Estimated by a model fitted to DFT

Within estimated HSE06, the Li_Hf-V_Hf pair in monoclinic HfO2 (space group P21/c) (remark: shallow levels aren't counted) is found to have a transition level above valence band (0/-1) of 1.07 eV. A Mn_Al substitution beside Hf in place of one Al atom in wurtzite AlN was studied in estimated HSE06 (remark: shallow levels aren't counted), where its position of the 0/-1 level above the VBM equals 5.14 eV. An extra Fe atom between lattice sites next to the P_C substitutional defect in 4H-SiC was studied in ML-predicted HSE06 (remark: shallow levels aren't counted), where its E(+2/+1) − E_VBM equals 1.48 eV.